Formula & Symmetry & Method & Result \\
\hline
Ba2 F2 O22 Si8 Sr5 & No. 12 & ML-HSE06 hybrid DFT & estimated least direct gap 6.5 eV \\
K3 Sc1 Se6 Sm2 & No. 148 & ML-r2SCAN+rVV10 and r2SCAN & electron Frohlich coupling 2.4 \\